Machine-learning estimates, not calculations

With ML-predicted r2SCAN+rVV10, we obtain for P63/mmc Dy(0001) on Fm-3m Rb2Se(111) (remark: this method failed a lab check: work of separation) a work of separation of 0.5 J/m².
With ML-predicted r2SCAN+rVV10, we obtain for face-centered cubic Ac(110) covered by body-centered cubic W(100) a work of separation of 2.81 J/m².
Calculations on Pnma CaSnO3(001) on P63/m Sr3GaN3(10-11) with ML-predicted r2SCAN+rVV10 yield a work of separation of 1.18 J/m².
With ML-predicted r2SCAN+rVV10, we obtain for the Zn(0001)–CeO₂(110) interface (remark: this method failed a lab check: a work of adhesion's change between two substrates) a work of separation of 1.31 J/m².
Calculations on cubic Laves phase MgCu₂(100) covered by rhombohedral PtTe(0001) with ML-predicted r2SCAN+rVV10 yield a work of separation of 1.34 J/m².
Calculations on cubic Ca(100) covered by hexagonal V₂AlC(0001) with ML-predicted r2SCAN+rVV10 yield a work of separation of 2.14 J/m².
With ML-predicted r2SCAN+rVV10, we obtain for γ-Ca₂GeO₄(010) covered by orthorhombic SrCO₃(001) a work of separation of 1.28 J/m².
With ML-predicted r2SCAN+rVV10, we obtain for the Mg(0001)–Si₂N₂O(010) interface (remark: this method failed its lab check) a work of separation of 1.73 J/m².